Estimates for ideal, clean interfaces

- I41md NbP(001) on Fm-3m LiCl(100): ML-predicted r2SCAN+rVV10 (remark: this method failed a lab check: work of separation) work of separation (WoS) 0.77 J/m²
- TiO2(100) [P42/mnm] deposited on tetragonal AgInSe2(101): ML-predicted r2SCAN+rVV10 work of separation (WoS) 0.37 J/m²
- orthorhombic BaPd(010) deposited on cubic YH2(111): ML-predicted r2SCAN+rVV10 work of separation (WoS) 0.67 J/m²
- C2/c Pd5B2(100) on Pnnm InS(010): ML-predicted r2SCAN+rVV10 (remark: this method failed a lab check: work of separation) work of separation (WoS) 1.7 J/m²
- Pm-3m ThTe(110) on Pm-3n Mo3Ge(110): ML-predicted r2SCAN+rVV10 work of separation (WoS) 3.33 J/m²
- tetragonal Rb2HgO2(001) deposited on tetragonal GeO2(100): ML-predicted r2SCAN+rVV10 work of separation (WoS) 0.31 J/m²
- orthorhombic Cu2GeTe3(010) deposited on tetragonal ZrO2(001): ML-predicted r2SCAN+rVV10 (remark: this method failed a lab check: work of separation) work of separation (WoS) 0.32 J/m²
- cubic LuMg(100) deposited on tetragonal Gd2BiO2(101): ML-predicted r2SCAN+rVV10 work of separation (WoS) 2.71 J/m²
- P63/m Nb3S4(11-20) on Pm-3n Mo3Si(100): ML-predicted r2SCAN+rVV10 work of separation (WoS) 2.3 J/m²
- cubic HfMo2(110) deposited on hexagonal LaCu2(0001): ML-predicted r2SCAN+rVV10 work of separation (WoS) 3.88 J/m²
- hexagonal ZrNi3(0001) deposited on cubic Mg2Sn(111): ML-predicted r2SCAN+rVV10 (remark: this method failed a lab check: work of separation) work of separation (WoS) 2.17 J/m²
- AgMg(110) on KCl(110) (rock salt structure): ML-predicted r2SCAN+rVV10 (remark: this method failed a lab check: a work of adhesion's change between two substrates) interfacial cleavage energy 0.37 J/m²
- cubic YSe(100) deposited on cubic LiBr(100): ML-predicted r2SCAN+rVV10 (remark: this method failed a lab check: work of separation) work of separation (WoS) 0.35 J/m²
- rhombohedral PtCoO2(0001) deposited on cubic ErAs(100): ML-predicted r2SCAN+rVV10 work of separation (WoS) 3.88 J/m²
- Pm-3m MgAg(111) on P63/mmc Ta3AlC2(0001): ML-predicted r2SCAN+rVV10 work of separation (WoS) 2.91 J/m²
- rhombohedral Ti2O3(01-12) deposited on orthorhombic ZrSi(001): ML-predicted r2SCAN+rVV10 work of separation (WoS) 2.25 J/m²